Estimated by a model fitted to DFT

A Ni interstitial defect adjacent to substitutional Si on the Hf site (Ni_i–Si_Hf) in monoclinic HfO2 in #14 was studied in ML-estimated hybrid DFT (HSE06), where its association energy ((Si_Hf-Ni_i)^{+3} formed from Si_Hf^{0} + Ni_i^{+3}, energy released on pairing) equals 1.49 eV.

Substitutional Re on the Zn site adjacent to substitutional Mo on the Zn site (Re_Zn–Mo_Zn) in wurtzite OZn in #186 was studied in ML-predicted hybrid DFT (HSE06), where its association energy ((Mo_Zn-Re_Zn)^{+4} formed from Mo_Zn^{+2} + Re_Zn^{+2}, energy released on pairing) equals -1.63 eV.

The O self-interstitial adjacent to substitutional Ca on the Zr site (O_i–Ca_Zr) in monoclinic O2Zr was studied in estimated hybrid DFT (HSE06) (remark: shallow levels aren't counted), where its E(0/−2) - E_VBM equals 1.7 eV.

A C interstitial defect adjacent to substitutional Fe on the Ga site (C_i–Fe_Ga) in hexagonal GaN was studied in ML-predicted hybrid DFT (HSE06), where its association energy ((Fe_Ga-C_i)^{+2} formed from Fe_Ga^{0} + C_i^{+2}, energy released on pairing) equals 0.35 eV.